These calculated values have been blurred a little, so none is exact

| Crystal | Symmetry | Case | Theory | Remark | Result |
|---|---|---|---|---|---|
| ordered Hf₀.₅Zr₀.₅O₂ | Pc | pair made of a Hf-site vacancy and Si incorporated on the Hf sublattice, ordered alloy phase | approximate HSE06 hybrid DFT | the host may rearrange around Si_Hf–v_Hf(0); the host may rearrange around Si_Hf–v_Hf(-1) | (1-/0) CTL above the VBM 1.45 eV |
| monoclinic HfO₂ | - | pair made of Nb incorporated on the Hf sublattice and Al incorporated on the Hf sublattice | approximate HSE06 hybrid DFT | - | (0/1+) CTL above the VBM 0.49 eV |
| cubic BN | - | pair made of S incorporated on the N sublattice and C incorporated on the N sublattice | approximate HSE06 hybrid DFT | - | (0/1+) CTL above the VBM -0.07 eV |
| A-type La₂O₃ | - | pair made of Y incorporated on the La sublattice and N incorporated on the O sublattice | approximate HSE06 hybrid DFT | the host may rearrange around N_O–Y_La(+3); the host may rearrange around N_O–Y_La(+2) | (2+/3+) CTL above the VBM 1.63 eV |
| β-Ga₂O₃ | C2/m | pair made of In incorporated on the Ga sublattice and Be incorporated on the Ga sublattice | approximate HSE06 hybrid DFT | - | (1-/0) CTL above the VBM 1.73 eV |
| InGaZnO4 | P2/m | Li on Zn's site next to Si on Ga's site, an ordered alloy | approximate HSE06 hybrid DFT | - | (0/1+) CTL above the VBM 0.55 eV |
| wurtzite ZnO | P6₃mc | pair made of Li incorporated on the Zn sublattice and Li incorporated on the Zn sublattice | approximate HSE06 hybrid DFT | - | (1-/0) CTL above the VBM -0.06 eV |
| wurtzite GaN | P6₃mc | pair made of interstitial N and O incorporated on the N sublattice | approximate HSE06 hybrid DFT | the host may rearrange around O_N–N_i(+1) | (0/1+) CTL above the VBM 1.72 eV |
| wurtzite AlN | - | pair made of an Al-site vacancy and Sc incorporated on the Al sublattice | approximate HSE06 hybrid DFT | Sc_Al–v_Al can rearrange into a lower defect | (2-/1-) CTL above the VBM 2.99 eV |
| rutile GeO₂ | - | pair made of As incorporated on the Ge sublattice and Al incorporated on the Ge sublattice | approximate HSE06 hybrid DFT | at or just beyond a band edge in HSE06 | (2-/0) CTL above the VBM 4.47 eV |
| diamond cubic Si | Fd-3m | Au on Si's site next to Sn on Si's site | approximate HSE06 hybrid DFT | at or just beyond a band edge in HSE06 | (1+/2+) CTL above the VBM 0.29 eV |
| B1 MgO | - | pair made of an interstitial H atom and Ga incorporated on the Mg sublattice | approximate HSE06 hybrid DFT | - | (2-/0) CTL above the VBM 5.9 eV |
| 2H-WS2 | P63/mmc | Ta on W's site next to a vacancy of W | approximate HSE06 hybrid DFT | Ta_W–v_W(-3) may not be converged | (3-/2-) CTL above the VBM 1.47 eV |
| α-CaF₂ | - | pair made of Na incorporated on the Ca sublattice and La incorporated on the Ca sublattice | approximate HSE06 hybrid DFT | - | (0/1+) CTL above the VBM 0.49 eV |
| monoclinic ZrO₂ | - | pair made of an interstitial F atom and Hf incorporated on the Zr sublattice | approximate HSE06 hybrid DFT | Hf_Zr–F_i(+1) can rearrange into a lower defect; Hf_Zr–F_i can rearrange into a lower defect | (0/1+) CTL above the VBM 1.08 eV |
| rutile SnO2 | P42/mnm | In on Sn's site next to In on Sn's site | approximate HSE06 hybrid DFT | - | (0/1+) CTL above the VBM -0.47 eV |
| bixbyite In2O3 | Ia-3 | Ge on In's site next to W on In's site | approximate HSE06 hybrid DFT | - | (2+/4+) CTL above the VBM 2.59 eV |
| 3C-SiC | F4̄3m | O incorporated on the C sublattice | approximate HSE06 hybrid DFT | - | (1+/2+) CTL above the VBM 2.53 eV |
| alpha-Al₂O₃ | R3̄c | pair made of Mg incorporated on the Al sublattice and Ga incorporated on the Al sublattice | approximate HSE06 hybrid DFT | - | (0/1+) CTL above the VBM 0.41 eV |
| 2H-MoS₂ | - | pair made of a Mo-site vacancy and N incorporated on the S sublattice | approximate HSE06 hybrid DFT | N_S–v_Mo(-1) can rearrange into a lower defect; N_S–v_Mo can rearrange into a lower defect | (1-/0) CTL above the VBM 0.2 eV |
| alpha-quartz SiO₂ | - | pair made of Sn incorporated on the Si sublattice and C incorporated on the O sublattice | approximate HSE06 hybrid DFT | C_O–Sn_Si(-2) has rearranged away from the named sites | (2-/1-) CTL above the VBM 5.81 eV |
| zinc-blende GaAs | F4̄3m | pair made of Si incorporated on the Ga sublattice and S incorporated on the As sublattice | approximate HSE06 hybrid DFT | - | (1+/2+) CTL above the VBM 1.31 eV |
| 3C-GaP | - | pair made of a P-site vacancy and Mg incorporated on the Ga sublattice | approximate HSE06 hybrid DFT | - | (0/2+) CTL above the VBM 0.16 eV |
| rutile TiO₂ | P4₂/mnm | pair made of Mg incorporated on the Ti sublattice and Al incorporated on the Ti sublattice | approximate HSE06 hybrid DFT | sensitive to the host's soft mode; the host may rearrange around Al_Ti–Mg_Ti(+1) | (0/1+) CTL above the VBM 0.32 eV |
| Cu2O | Pn-3m | Cl on O's site next to interstitial H | approximate HSE06 hybrid DFT | - | (0/1+) CTL above the VBM 0.16 eV |
| zinc-blende ZnS | F4̄3m | pair made of a S-site vacancy and Al incorporated on the Zn sublattice | approximate HSE06 hybrid DFT | - | (1-/1+) CTL above the VBM 2.38 eV |